Estimated by a model fitted to DFT

| Formula | Theory | Remark | Work of separation W_sep [J/m²] |
|---|---|---|---|
| Sr-ended SrVO3(001) (cubic perovskite type)–Pt3Sn(111) interface | ML-predicted r²SCAN+rVV10 | this method has passed no lab check, and failed one on pairs that react | 1.26 |
| Fm-3m GdSb(100) on a Fm-3m TaN(100) substrate | ML-predicted r²SCAN+rVV10 | - | 1.9 |
| P6_3/mmc ScTe(10-13) on a P6/mmm YGa2(0001) substrate | ML-predicted r²SCAN+rVV10 | - | 1.77 |
| Pm-3m YbHg(111) on a R-3c Fe2O3(0001) substrate | ML-predicted r²SCAN+rVV10 | this method failed a lab check: work of separation | 3.17 |
| Fm-3m NiSi2(110) on a C2/m Nb2Se(100) substrate | ML-predicted r²SCAN+rVV10 | - | 1.99 |
| P6_3mc BeO(10-10) on a P6_322 BaAl2O4(0001) substrate | ML-predicted r²SCAN+rVV10 | - | 2.15 |
| P21/m Ir4Si5(001) on P63/mmc Ru(0001) | ML-predicted r²SCAN+rVV10 | - | 4.2 |
| Pnma Ir2Si(001) on a R-3 CaPtF6(01-12) substrate | ML-predicted r²SCAN+rVV10 | this method failed a lab check: work of separation | 0.87 |
| P4/mmm Sr2Nb5O9(001) on an I-43d Y2C3(100) substrate | ML-predicted r²SCAN+rVV10 | - | 1.9 |
| Cmcm V2B3(010) on an Immm V3B4(110) substrate | ML-predicted r²SCAN+rVV10 | - | 5.42 |
| P-31m Ta2N(0001) on a P6/mmm CoSn(20-21) substrate | ML-predicted r²SCAN+rVV10 | - | 4.21 |
| R-3m NaScO2(0001) on an I-42d CuInS2(101) substrate | ML-predicted r²SCAN+rVV10 | - | 0.48 |
| Fm-3m VN(100) on a F-43m LuNiSb(100) substrate | ML-predicted r²SCAN+rVV10 | this method failed a lab check: work of separation | 1.78 |
| P6_3/mmc Zr(10-11) on a P-4m2 AlInAs2(100) [zincblende (110)] substrate | ML-predicted r²SCAN+rVV10 | this method failed a lab check: work of separation | 2.47 |
| Imm2 Cu2SnTe3(010) on a Fm-3m NbN(100) substrate | ML-predicted r²SCAN+rVV10 | - | 0.88 |
| I4_1/amd Mo2N(001) on a Fm-3m NiO(100) substrate | ML-predicted r²SCAN+rVV10 | this method failed a lab check: work of separation | 3.05 |
| Cmcm ZrGe2(010) on a Fm-3m PtIn2(110) substrate | ML-predicted r²SCAN+rVV10 | - | 2.13 |
| P6/mmm ThNi2(10-10) on a Pm-3n W(100) substrate | ML-predicted r²SCAN+rVV10 | - | 5.39 |
| Fm-3m ZrB12(100) on R-3m Bi3Se4(0001) | ML-predicted r²SCAN+rVV10 | - | 1.27 |
| P-62m Pd2Si(10-10) on a R-3m Ge4As2Te7(0001) substrate | ML-predicted r²SCAN+rVV10 | this method failed a lab check: work of separation | 1.13 |
| Im-3m W(100) on a Pm-3m Ca3SnO(100) substrate | ML-predicted r²SCAN+rVV10 | this method failed a lab check: work of separation | 1.45 |
| P2_1/m HfTe3(001) on a Pm-3m RbAu(110) substrate | ML-predicted r²SCAN+rVV10 | this method failed a lab check: work of separation | 0.61 |
| P4/mbm V3B2(201) on a Pnma LaLuO3(100) substrate | ML-predicted r²SCAN+rVV10 | this method failed a lab check: work of separation | 2.47 |
| Cmcm Pd3S(001) on a Fdd2 Ag2O3(110) substrate | ML-predicted r²SCAN+rVV10 | this method failed a lab check: work of separation | 2.68 |